Properties predicted by machine learning for known or invented materials (not calculations).

| formula | symmetry | theory | result |
|---|---|---|---|
| H13C14S2Br2N2 | P21, #4 | ML-HSE06 | high-frequency dielectric constant 3.2 |
| CsK2RbIrO4 | P21, #4 | ML-r²SCAN | high-frequency dielectric constant 3.4 |
| ScCrGeO5 | Pbam | ML-HSE06 | high-frequency dielectric constant 4.2 |
| SrHgTe2 | R-3m | ML-r²SCAN | high-frequency dielectric constant 5.4 |
| Nd5O4(WO3)2I3 | C2/m, #12 | ML-HSE06 | high-frequency dielectric constant 4.8 |
| YGa5Te5S4 | Ama2 | ML-r2SCAN and r2SCAN+rVV10 | high-frequency dielectric constant 7.0 |
| Li2SrS2 | P-3m1, #164 | ML-r²SCAN | r2SCAN electronic dielectric constant 3.9 |
| Sr6ZnHf(ScO3)6 | R-3, #148 | ML-r2SCANh | high-frequency dielectric constant 3.8 |
| FrAg6Ge2H15F2 | P-1, #2 | ML-HSE06 | high-frequency dielectric constant 4.1 |
| Ba3Mn2GeO9 | P-3m1, #164 | ML-HSE06 | high-frequency dielectric constant 6.2 |
| C15H15BrN4 | P21/m, #11 | ML-HSE06 | high-frequency dielectric constant 3.0 |
| FeNb2F12 | P-1, #2 | ML-r2SCAN+U+rVV10 and HSE06 | high-frequency dielectric constant 2.4 |
| Na8Li(CN2)3(N3)3 | Pm-3m, #221 | ML-r²SCAN | high-frequency dielectric constant 2.6 |
| Ni5O4S | P63/mmc, #194 | ML-r²SCAN | high-frequency dielectric constant 6.7 |
| LuYV2O8 | I-4m2 | ML-HSE06 | high-frequency dielectric constant 3.8 |
| La2Bi2Ti3O12 | Fmm2 | ML-HSE06 | high-frequency dielectric constant 5.3 |